Properties predicted by machine learning for real and hypothetical materials (not calculations)

Calculations on Si32.8K4.5O52.7N10 glass with ML-r2SCAN+rVV10 (remark: a learned potential made the glass) yield a Young's modulus of 72 GPa.
With ML-r2SCAN+rVV10, we obtain for monoclinic YLu7Sb2As4P2 [P2/m, #10] an estimated band gap of 0.0 eV.
Calculations on tetragonal CaCdF4 [P4/mmm, #123] with ML-r2SCAN+rVV10 yield a formation energy of -3.4 eV/atom.
Calculations on a CdCN2(01-12) (R-3m)/Ga2AsP(001) (P-4m2) [zincblende (100)] junction with ML-r2SCAN+rVV10 with HSE06 band edges yield a valence offset (film less substrate) of -1.4 eV.
With an ML model of the study of a defect (r2SCAN+rVV10, against HSE06's band edges), we obtain for interstitial N in P2S3 [R-3m] (remark: further charges may be stable) a defect's formation energy in mid-gap, under the growth that favours it of 1.9 eV.
With ML-r2SCAN+rVV10, we obtain for monoclinic lithium zinc orthogermanate [Pc, #7] an estimated band gap of 3.8 eV.
With ML-r2SCAN and r2SCAN+rVV10, we obtain for hexagonal CaLa2Se4 [P-6m2, #187] an electronic permittivity of 6.9.
Calculations on amorphous Fe65Si35 oxide with ML-r2SCAN+rVV10 (remark: a learned potential made the glass) yield a formation energy of -2.5 eV/atom.
Calculations on Rh on Ca's site in Ca3AsCl3 [Pm-3m] with ML-r2SCAN+rVV10 with HSE06 band edges (remark: further charges may be stable) yield a transition level above valence band (0/-1) of 1.5 eV.
With ML-r2SCAN with HSE06 band edges, we obtain for S_Si in hexagonal Sr3Ta6Si4O26 [P-62m, #189] (growth conditions giving the lowest defect formation energy) (remark: further charges may be stable) a formation energy with Fermi level in mid gap of 0.3 eV.
Calculations on YCu2 on a diamond(001) substrate with ML-r2SCAN with HSE06 band edges (remark: this method failed a lab check) yield an electron barrier of 4.3 eV.
With ML-r²SCAN, we obtain for tetragonal La3CrPd2 [P4/mmm, #123] a plasma frequency of 3.5 eV.
Calculations on Al0.25Ga0.75As0.5Sb0.5/Si0.875Ge0.125 on Si0.75Ge0.25(001) with ML-HSE06+SOC (remark: this method failed a lab check) yield an electron barrier from the first layer into the second of -0.4 eV.
Calculations on ErPd2O4 [P21] with ML-r²SCAN yield a shear modulus of 61 GPa.
With ML-r²SCAN, we obtain for tetragonal Y3O4Zn [P4/mmm, #123] a plasma frequency of 4.3 eV.
Calculations on Ge_i diffusion in hexagonal CaGe5 [P6/mmm, #191] (path: the easiest) with ML-r2SCAN on a learned potential's paths yield a migration barrier of 0.2 eV.